# Predictions of a model fitted to DFT for materials that may not exist

With ML-r2SCAN, we obtain for CuInO₃ (P2₁/c) (at 300 K) a lattice thermal diffusivity (D_lat) of 3.28 mm²/s.

Calculations on GaCa₂AsC (Cmc2₁) (at 300 K) with ML-r2SCAN yield a lattice thermal diffusivity (D_lat) of 2.53 mm²/s.

Calculations on Sr₄SiGe₃N₈ (Pnma) (at 300 K) with ML-r2SCAN yield a lattice thermal diffusivity (D_lat) of 1.02 mm²/s.

With ML-r2SCAN+U, we obtain for MnP₂O₇ (P1̄) (at 300 K) a lattice thermal diffusivity (D_lat) of 3.76 mm²/s.

With ML-r2SCAN, we obtain for AlGaIn₂O₆ (C2/m) (at 300 K) a lattice thermal diffusivity (D_lat) of 4.3 mm²/s.

Calculations on HgIn4As4S (R3m) (at 300 K) with ML-r2SCAN+rVV10 yield a lattice thermal diffusivity (D_lat) of 2.64 mm²/s.

Calculations on hardystonite (ZnCa₂Si₂O₇) (at 300 K) with ML-r2SCAN yield a lattice thermal diffusivity (D_lat) of 0.63 mm²/s.

Calculations on PtPS (P2₁/c) (at 300 K) with ML-r2SCAN yield a lattice thermal diffusivity (D_lat) of 14.5 mm²/s.